Y2In3Mg3 (Pmmm); ML-DFT-r2SCAN; ε″ (interband, 0.75 eV) 27.9
BaY2Ag3 (P4/mmm); ML-DFT-r2SCAN; ε″ (interband, 0.75 eV) 40.2
Cu3ZnSb2 (I4/mmm); ML-DFT-r2SCAN; ε″ (interband, 0.75 eV) 47.9
SrNiCuGa (R3m); ML-DFT-r2SCAN; ε″ (interband, 0.75 eV) 12.9
La2Pd4AuGe3 (P4/m); ML-DFT-r2SCAN; ε″ (interband, 0.75 eV) 43.2
SmSrGaGe (Amm2); ML-DFT-r2SCAN; ε″ (interband, 0.75 eV) 14.5
Sr3InFe3Bi3Rh (Cmcm); ML-DFT-r2SCAN; ε″ (interband, 0.75 eV) 23.3
Au7In3 (C2/m); ML-DFT-r2SCAN; ε″ (interband, 0.75 eV) 63
La2Ir4AgGa3 (P4/mmm); ML-DFT-r2SCAN; ε″ (interband, 0.75 eV) 38.0
MgRu16Zn2Al (C2/m); ML-DFT-r2SCAN; ε″ (interband, 0.75 eV) 87
ErTiNb4InAu (Imm2); ML-DFT-r2SCAN; ε″ (interband, 0.75 eV) 59
RhAuSn4 (P4/mmm); ML-DFT-r2SCAN; ε″ (interband, 0.75 eV) 37.8
Sm2Rh3Si (R-3m); ML-DFT-r2SCAN; ε″ (interband, 0.75 eV) 37.9
Zr2Ni3Zn2 (C2/m); ML-DFT-r2SCAN; ε″ (interband, 0.75 eV) 49.9
Zn3CoRu2 (P4/mmm); ML-DFT-r2SCAN; ε″ (interband, 0.75 eV) 48.9
PmSc4GaPd12 (C2/m); ML-DFT-r2SCAN; ε″ (interband, 0.75 eV) 42.3
Sr3Ti3Al (Cmcm); ML-DFT-r2SCAN; ε″ (interband, 0.75 eV) 33.6
PtCu2Na (Pmmn); ML-DFT-r2SCAN; ε″ (interband, 0.75 eV) 26.1
La2IrAl3 (R-3m); ML-DFT-r2SCAN; ε″ (interband, 0.75 eV) 55
Zr13Ta6Fe9Ru3Rh2 (R-3m); ML-DFT-r2SCAN; ε″ (interband, 0.75 eV) 60
Ta3GaC (Cmcm); ML-DFT-r2SCAN; ε″ (interband, 0.75 eV) 39.3
Ag3Ga2Te5 (Imm2); ML-DFT-r2SCAN; ε″ (interband, 0.75 eV) 6.5
Sr2ScPdO6 (Fm-3m); ML-DFT-r2SCAN; ε″ (interband, 0.75 eV) 1.16
Cu5Ag6Si (Immm); ML-DFT-r2SCAN; ε″ (interband, 0.75 eV) 54